Estimates, from a fitted model

For each compound: ML-estimated formation energy [eV per atom]; ML-estimated bulk modulus [GPa]; ML-estimated thermal conductivity [W/(m K)]; ML-estimated Debye temperature Θ_D [kelvin]; ML-estimated atomic volume [Å³]
Ti2S3 | -1.56 88 2.6 450 17.55
TaPt₅ | -0.49 271 20 260 15.28
Na2TiBr6 | -1.57 14.1 0.71 140 30.1
Cu3Sb | -0.03 101 39 260 14.78
LaAgSe2 | -1.49 56 0.9 210 25.7
Tl₀.₃₅As₀.₆₅ | 0.00 32.4 1.7 150 25.6
CeAsO₃ | -2.74 107 2.4 370 14.20
Rb0.96Cs0.04F | -2.88 27.7 1.6 220 23.0
Ni2Eu | -0.29 99 13 240 16.00
Cs₀.₀₅Rb₀.₉₅ICl₂ | -1.28 9.9 0.49 120 33.8
Rb₂PtI₄ | -1.08 10.2 0.67 100 44.7
Mg₈B₄Ge₃C₄ | -0.20 102 8 570 13.34
SrCe₀.₉₈Y₀.₀₂O₂.₉₇₅ | -3.53 112 3.4 400 15.70
Ba₂Ce₂Se₃Cl₆O₉ | -2.30 37.3 1.0 240 20.2
phosphorus mononitride | -0.02 59 48 530 13.00
SrCd₅As₄ | -0.43 54 1.8 220 24.6
Cs₃GdBr₆ | -2.15 13.9 0.59 120 42.6
SrCeS₃ | -2.27 57 1.6 270 25.9
NbSbCl₈ | -1.16 11.3 0.74 160 28.3
InS₀.₄₄Se₀.₅₆I | -0.65 18.3 0.8 140 33.7
Nb1.6Ni11.4 | -0.18 205 38 430 11.57
Te₂SiH₄O₁₀ | -1.45 53 2.5 420 10.41
Dy₂Ga | -0.56 61 4.9 230 25.7
AgC3 | 0.59 61 15 340 13.68